Machine-learning estimates, not calculations

[estimated HSE06] monoclinic hafnium oxide, W_Hf-Co_i associate (remark: shallow levels aren't counted): (4+/3+) charge transition level above the VBM = 2.08 eV
[ML-HSE06] α-Al2O3 [R-3c], P on Al's site next to W on Al's site (remark: shallow levels aren't counted): (4+/3+) charge transition level above the VBM = 2.53 eV
[ML-HSE06] zincblende silicon carbide, Cl_C-N_i associate (remark: shallow levels aren't counted): (1+/0) charge transition level above the VBM = 2.03 eV
[estimated HSE06] HfZrO4 [Pc], interstitial Cu next to interstitial Mn, an ordered alloy (remark: shallow levels aren't counted): (2+/1+) charge transition level above the VBM = 3.46 eV